At the ML-HSE06+SOC level, Al0.5Ga0.5As/Al0.5Ga0.5As0.75Sb0.25 on InP(110) (remark: this method failed a lab check) shows a valence band offset (first layer relative to the second layer) of -0.2 eV.
According to ML-r²SCAN with HSE06 band edges, the NbPd₃/Si(110) interface, with Sb segregated at the interface (remark: this method failed a lab check) has an n-type barrier height of 0.4 eV.
At the ML-r2SCAN level, amorphous SiO2/HfO2 with an oxide layer of 75% Ba and 25% B (remark: a learned potential made the glass; this method failed a lab check; the HfO2 is largely crystalline) shows a ΔV_th of -1.22 V.
At the ML-HSE06 level, FrICl₄ (I4/mcm) shows a predicted energy gap of 3.4 eV.
At the ML-r²SCAN+rVV10 level, Rb₂La₂Sb₂O₇ (C2/c) shows a bulk elastic modulus of 50 GPa.
According to ML-r2SCAN, RhGa on 6H-SiC(000-1) has an interface energy E_int of 1.5 J m-2.
At the ML-r2SCAN level, Tm2NiSn6 (Cmmm) shows a shear modulus of 46 GPa.
At the ML-r²SCAN+rVV10 level, monolayer Bi₂Se₃ supported on Ti₂CCl₂ shows an unrelaxed work of separation W_sep of 0.2 J m-2.